Predictions of a model fitted to DFT for real and hypothetical materials

When GeSnSr in #47 is calculated with ML-r²SCAN, the hyperbolic bandwidth is 0.000 eV. We ran ML-r2SCAN+rVV10 on wallisite (As2CuPbS5Tl) and found that its mean vibrational frequency is 165 cm⁻¹. We ran ML-r2SCAN+rVV10 on BaCa2Se6Sr3 in #164 and found that its cohesion energy is 4.72 eV atom⁻¹. When MgVF5 in P21/c is calculated with ML-r2SCAN+U, the transverse sound velocity is 3.45 km/s.